Estimates for ideal, clean interfaces

a tetragonal NbIr(110)/cubic BeTe(110) stack was studied in ML-estimated r2SCAN+rVV10 (remark: this method failed a lab check: work of separation), where its work of separation (WoS) equals 1.97 J/m^2.
a tetragonal Mo5Si3(101)/cubic PrHg(111) stack was studied in ML-estimated r2SCAN+rVV10, where its work of separation (WoS) equals 2.89 J/m^2.
Within ML-estimated r2SCAN+rVV10, a cubic CdS(110)/orthorhombic ThS2(100) stack is found to have a work of separation (WoS) of 0.36 J/m^2.
VN(001) covered by Cu(111) was studied in ML-estimated r2SCAN+rVV10 (remark: this method has passed no lab check, and failed one on pairs that react), where its interfacial cleavage energy equals 1.83 J/m^2.
Within ML-estimated r2SCAN+rVV10, P63/mmc Ti2GaN(0001) on Pm-3m NiAl(110) is found to have a work of separation (WoS) of 4.39 J/m^2.
Fd-3m ZnGa2O4(100) on F-43m TiPtGe(100) was studied in ML-estimated r2SCAN+rVV10, where its work of separation (WoS) equals 2.89 J/m^2.
Within ML-estimated r2SCAN+rVV10, I4/mmm In(101) on C2/c Pd5B2(100) is found to have a work of separation (WoS) of 2.8 J/m^2.
Within ML-estimated r2SCAN+rVV10, P4/nmm BaHBr(001) on Pnma Sr3GeO(010) is found to have a work of separation (WoS) of 0.37 J/m^2.
a cubic Cs(110)/orthorhombic OsP2(010) stack was studied in ML-estimated r2SCAN+rVV10 (remark: this method failed a lab check: work of separation), where its work of separation (WoS) equals 1.17 J/m^2.
Within ML-estimated r2SCAN+rVV10, a rhombohedral Ti2O3(0001)/cubic YNi2(111) stack is found to have a work of separation (WoS) of 3.28 J/m^2.
a monoclinic SrNb2O6(010)/rhombohedral LaAlO3(10-14) stack was studied in ML-estimated r2SCAN+rVV10, where its work of separation (WoS) equals 1.94 J/m^2.
a monoclinic Co2Al9(011)/orthorhombic TcP3(100) stack was studied in ML-estimated r2SCAN+rVV10 (remark: this method failed a lab check: work of separation), where its work of separation (WoS) equals 2.5 J/m^2.
a trigonal HfS2(0001)/rhombohedral CaSnO3(01-12) stack was studied in ML-estimated r2SCAN+rVV10, where its work of separation (WoS) equals 0.4 J/m^2.
a cubic Li(111)/cubic SrCl2(111) stack was studied in ML-estimated r2SCAN+rVV10 (remark: this method failed a lab check: work of separation), where its work of separation (WoS) equals 0.39 J/m^2.
Within ML-estimated r2SCAN+rVV10, a tetragonal Mo2B(101)/cubic TiRu(110) stack is found to have a work of separation (WoS) of 5.05 J/m^2.
Within ML-estimated r2SCAN+rVV10, an orthorhombic PtSi(101)/cubic Rb2O(111) stack (remark: this method failed a lab check: work of separation) is found to have a work of separation (WoS) of 0.68 J/m^2.
an orthorhombic SiSe2(010)/cubic CdSe(100) stack was studied in ML-estimated r2SCAN+rVV10, where its work of separation (WoS) equals 0.31 J/m^2.
Within ML-estimated r2SCAN+rVV10, a cubic RbH(100)/orthorhombic LaOS(201) stack is found to have a work of separation (WoS) of 0.61 J/m^2.
Within ML-estimated r2SCAN+rVV10, a cubic Si(100)/cubic GaP(111)A stack is found to have a work of separation (WoS) of 1.65 J/m^2.
Within ML-estimated r2SCAN+rVV10, P4/nmm BaHCl(101) on I-42m Cu2HgSiTe4(001) is found to have a work of separation (WoS) of 0.58 J/m^2.
a cubic TiN(100)/rhombohedral CaCO3(10-14) stack was studied in ML-estimated r2SCAN+rVV10 (remark: this method failed a lab check: work of separation), where its work of separation (WoS) equals 0.85 J/m^2.
MgCO3(10−14) covered by Fe(110) was studied in ML-estimated r2SCAN+rVV10 (remark: this method failed a lab check: a work of adhesion's change between two substrates), where its interfacial cleavage energy equals 0.64 J/m^2.
Within ML-estimated r2SCAN+rVV10, R3m BaTiO3(11-20) on I4/mmm Ba2ZrO4(001) is found to have a work of separation (WoS) of 0.63 J/m^2.
a TiSi2(021) (Cmcm)/tetragonal Cu2ZnGeSe4(101) stack was studied in ML-estimated r2SCAN+rVV10 (remark: this method failed a lab check: work of separation), where its work of separation (WoS) equals 1.24 J/m^2.
an orthorhombic PtSi(100)/orthorhombic CaSO4(100) stack was studied in ML-estimated r2SCAN+rVV10 (remark: this method failed a lab check: work of separation), where its work of separation (WoS) equals 0.73 J/m^2.
Within ML-estimated r2SCAN+rVV10, ReB2(11−20) covered by V(110) (remark: this method has passed no lab check, and failed one on pairs that react) is found to have an interfacial cleavage energy of 6.09 J/m^2.
Within ML-estimated r2SCAN+rVV10, a cubic Ag(100)/cubic TmMg(100) stack is found to have a work of separation (WoS) of 2.36 J/m^2.
Within ML-estimated r2SCAN+rVV10, a hexagonal LaGa2(0001)/cubic HfO2(111) stack (remark: this method failed a lab check: work of separation) is found to have a work of separation (WoS) of 1.4 J/m^2.
Pm-3m ZrIr3(100) on Fm-3m Yb(100) was studied in ML-estimated r2SCAN+rVV10, where its work of separation (WoS) equals 3.44 J/m^2.
a cubic PtIn2(111)/hexagonal NbAu2(10-10) stack was studied in ML-estimated r2SCAN+rVV10, where its work of separation (WoS) equals 2.82 J/m^2.
Within ML-estimated r2SCAN+rVV10, I4/mmm ZrAl3(001) on P4/mbm V3B2(110) is found to have a work of separation (WoS) of 4.1 J/m^2.
Within ML-estimated r2SCAN+rVV10, Pm-3m SrMg(111) on I4/mcm Nb5Ge3(101) is found to have a work of separation (WoS) of 2.29 J/m^2.